{"compound": "orthorhombic CuTe (001)/triclinic In₄Sn₃O₁₂ (001)", "method": "ML-r2SCAN+rVV10", "remark": "this method failed a lab check", "interface separation energy [J/m^2]": 0.4}
{"compound": "orthorhombic perovskite NaMgF₃ (101)/tetragonal NiF₂ (100), fit 3", "method": "ML-r2SCAN+rVV10", "remark": "this method failed a lab check", "interface separation energy [J/m^2]": 1.1}